We used a machine-learned model to estimate what the named method would give for every value below; these are not calculations or measurements. Some random noise has been added.

For Pb(111) in contact with V-ended V2AlC(0001) (211 MAX structure) across an interface containing an amount of Zr equivalent to 1/4 ML (remark: this method has passed no lab check, and failed one on pairs that react), the separation energy per unit area (after relaxation, impurity kept on the side that minimizes the energy) at the ML-r2SCAN+rVV10 level of theory is 2.72 J/m².
The ML-r2SCAN+rVV10 prediction for the relaxed work of separation (cost per unit area of detaching the film, with the impurity on the more favourable face) of a layer of Sn(100) on a substrate of HfSi2(111) (C49 structure) with 10.5 atoms of H per square nanometre sandwiched between them (remark: this method has passed no lab check, and failed one on pairs that react) is about 0.5 J/m².
Going by ML-r2SCAN, the relaxed separation work for an interface holding 11.2 Mn atoms per square nanometre between Ru(0001) and YVO4(100) (zircon structure) (remark: not checked against measurements) should be 1.38 J/m².
Question: For an interface holding 4.8e14 Cr atoms per square centimetre between W(110) and ZrC(110) (rock salt structure) (remark: this method has passed no lab check, and failed one on pairs that react), what is the film-substrate work of separation (including relaxation, with the impurity remaining on the surface where it is more stable) in ML-r2SCAN+rVV10? Answer: about 4.5 J/m².
